# Properties predicted by machine learning for materials that may not exist

ML-r2SCAN+rVV10 with HSE06 band edges predicts that Fe on K's site in K3BAs2 (space group C2/c) (in the growth that favours it most) (remark: further charges may be stable) has a ΔH_f (E_F = E_VBM + E_g/2) of 3.18 eV.

ML-r2SCAN with HSE06 band edges gives hydrogen in an interstitial position (H(i)) in corundum-type Nb2Mg4O9 (at the allowed chemical potentials that minimize its formation energy) (remark: further charges may be stable) a ΔH_f (E_F = E_VBM + E_g/2) of 0.54 eV.

ML-r2SCAN with HSE06 band edges predicts that O on As's site in B4As3P (space group Pmc21) (in the growth that favours it most) (remark: further charges may be stable) has a ΔH_f (E_F = E_VBM + E_g/2) of 4.60 eV.

ML-r2SCAN+rVV10 with HSE06 band edges gives P on Hg's site in Rb8Hg2In5VTe16 (space group P-42m) (in the growth that favours it most) (remark: further charges may be stable) a ΔH_f (E_F = E_VBM + E_g/2) of 0.90 eV.